Machine-learning estimates, not calculations

With estimated HSE06, we obtain for the 1NN complex of one Al atom in place of a host N atom with Y on the Al sublattice in wurtzite AlN (remark: shallow levels aren't counted) a thermodynamic +4/+3 level above the valence band of 1.84 eV.